1. Bi8O3S3Te6 (P-1): ML-r²SCAN and r²SCAN+rVV10 electronic part of the relative permittivity (ε_el) 16.5
2. BaCa5Mg2S8 (Imm2): ML-r²SCANh electronic part of the relative permittivity (ε_el) 4.53
3. O7Si3Tl2 (P-421m): ML-r²SCAN electronic part of the relative permittivity (ε_el) 3.29
4. CoCs4O6Ti (C2/m): ML-PBEsol+U, on the structure from r²SCAN+U electronic part of the relative permittivity (ε_el) 3.98
5. Ca2FeH4 (Pnma): ML-HSEsol electronic part of the relative permittivity (ε_el) 5.15
6. HNdS (P4/nmm): ML-HSE electronic part of the relative permittivity (ε_el) 6.64
7. GeS3Tl2 (P-1): ML-r²SCAN and r²SCAN+rVV10 electronic part of the relative permittivity (ε_el) 6.78
8. Cu2Ge4La2O13 (P21/m): ML-HSE electronic part of the relative permittivity (ε_el) 3.28
9. Mg2HgMoN2O11 (Pm): ML-r²SCAN electronic part of the relative permittivity (ε_el) 2.93
10. CsP3Th2 (P-3m1): ML-r²SCAN and r²SCAN+rVV10 electronic part of the relative permittivity (ε_el) 9.3
11. Mn2O6Po (C2): ML-HSE electronic part of the relative permittivity (ε_el) 7.24
12. YScMnGeSb2O12 (Pm): ML-r²SCAN ε_elec from r2SCAN 4.82
13. CeCl6Li2 (Fm-3m): ML-HSE electronic part of the relative permittivity (ε_el) 3.31
14. LiAlO2 (Fd-3m): ML-r²SCAN ε_elec from r2SCAN 2.92
15. F4GaNa (Pnma): ML-r²SCAN ε_elec from r2SCAN 2.06
16. Cl4MgRb2 (Fd-3m): ML-r²SCAN ε_elec from r2SCAN 2.28
17. CaNd2SnO6 (P21/c): ML-r²SCAN electronic part of the relative permittivity (ε_el) 4.05
18. CaO8Ru4 (Cm): ML-r²SCAN+U and HSE06 electronic part of the relative permittivity (ε_el) 10.2
19. SrZnGaF7 (P21/c): ML-HSE electronic part of the relative permittivity (ε_el) 2.17
20. MgHC5O4 (C2/m): ML-HSE electronic part of the relative permittivity (ε_el) 3.02
21. As3Ba5Cd2F5P2Zn3 (R3): ML-r²SCAN electronic part of the relative permittivity (ε_el) 6.72
22. Ba6Cs2P6S19 (P21/c): ML-r²SCAN and r²SCAN+rVV10 electronic part of the relative permittivity (ε_el) 4.39
23. Zn2Sb2S5 (P21/c): ML-r²SCAN ε_elec from r2SCAN 7.17
24. Bi2Ni3O6 (P1): ML-r²SCAN ε_elec from r2SCAN 6.11
25. Al3Na4PSb2Sn (Imm2): ML-r²SCAN ε_elec from r2SCAN 9.4
26. Cd2ZnAs2 (Cmc21): ML-HSE electronic part of the relative permittivity (ε_el) 14.4
27. P2Se7Zn2 (C2): ML-r²SCAN electronic part of the relative permittivity (ε_el) 6.76
28. scheelite-type EuF4Li: ML-r²SCAN electronic part of the relative permittivity (ε_el) 2.50
29. O5SiSnZn (P1): ML-r²SCAN electronic part of the relative permittivity (ε_el) 3.34
30. AlInS3Zn (Cmcm): ML-r²SCAN and r²SCAN+rVV10 electronic part of the relative permittivity (ε_el) 6.64
31. Ca2RuH6 (Fm-3m): ML-HSE electronic part of the relative permittivity (ε_el) 4.10
32. CsNaO (P4/nmm): ML-r²SCAN ε_elec from r2SCAN 3.51